Within ML-r2SCAN, Mg3Cd3In4Se12 in Pbcn is found to have a hole mass of 1.56 m_e.

Within ML-r2SCAN+rVV10 with HSE06 band edges, WC(10-10) on a BPO4(100) substrate (remark: this method failed a lab check) is found to have an electron barrier of 3.73 eV.